# Surrogate-model predictions for real and hypothetical materials

ML-r2SCAN+rVV10 run on ML WSi2N4/TaC (100) interface finished: unrelaxed work of separation = 0.44 J/m²
ML-r2SCAN+rVV10 run on TiH2 (101) [I4/mmm]/LuPd (100) [Pm-3m] (remark: this method failed a lab check) finished: work of separation = 2.46 J/m²